Surrogate-model predictions

| formula | method | remark | result |
|---|---|---|---|
| cubic KCl(110) covered by tetragonal KAgO(101) | estimated r2SCAN+rVV10 | - | interface separation energy 0.32 J/m² |
| Sc(0001) on a rock salt-type BaO(110) substrate | estimated r2SCAN+rVV10 | this method failed a lab check: a work of adhesion's change between two substrates | work of interfacial separation per unit area 2.13 J/m² |
| cubic Ir(100) covered by L12 VIr3(111) | estimated r2SCAN+rVV10 | - | interface separation energy 5.74 J/m² |
| Fm-3m NbN(100) on P63/mmc Mg(10-11) | estimated r2SCAN+rVV10 | - | interface separation energy 1.71 J/m² |